Crystal & Symmetry & System & Theory & Remark & Result \\
\hline
cubic V$_{3}$Rh & Fm$\bar{3}$m & - & ML-r²SCAN & - & shear modulus G 101 GPa \\
Au(001) on MgGa2O4(001) (spinel structure) & - & - & ML-r²SCAN+rVV10 with HSE06 band edges & - & electron barrier height 2.02 eV \\
orthorhombic RbBaZnF$_{6}$ & Imma & (013)-oriented surface & ML-r²SCAN & - & E$_{surf}$ 0.33 J m⁻² \\
TiAl (101) on an YF$_{3}$ (111) substrate & - & - & ML-r²SCAN+rVV10 with HSE06 band edges & - & electron barrier height 3.29 eV \\
rhombohedral Na$_{3}$BiMg$_{2}$O$_{6}$ & R$\bar{3}$c & (10$\bar{1}$4)-oriented surface & ML-r²SCAN & - & E$_{surf}$ 0.91 J m⁻² \\
amorphous As$_{0.08}$Sb$_{0.38}$Se$_{0.54}$ & - & - & ML-r²SCAN+rVV10 & a learned potential made the glass & Young's modulus 19.4 GPa \\
triclinic Ti$_{6}$Cu$_{4}$GeO$_{18}$ & P$\bar{1}$ & - & ML-r²SCAN & - & valence-band hole effective mass 7.3 m_e \\
Ta16Nb9Cr4W3 & Cmcm & - & ML-r²SCAN & - & formation enthalpy 0.01 eV/atom \\